Estimates, from a fitted model

Columns: ML-estimated volume per atom [Å³]; ML-estimated Debye temperature [K]; ML-estimated α_L [10⁻⁶/K]; ML-estimated melting point [K]; ML-estimated formation enthalpy per atom [eV/atom]
SmPbRh (space group #189) is 22.1, 200, 13.7, 1583, -0.73
PPbSO3F5 is 14.52, 211, 23.2, 548, -2.2
SrRu4(PO4)6 is 12.30, 447, 8.6, 1240, -2.1
Ce3WI3 is 34.3, 134, 18.7, 1296, -1.0
Eu3Al2Mg2 is 29.2, 226, 20.3, 1006, -0.30
DyTlNi is 20.2, 215, 14.7, 1362, -0.45
ScH6N2Br0.8Cl2.2 is 14.28, 260, 24.0, 580, -1.0
(CH3NH3)3S2Br9 is 15.23, 180, 33.1, 396, -0.36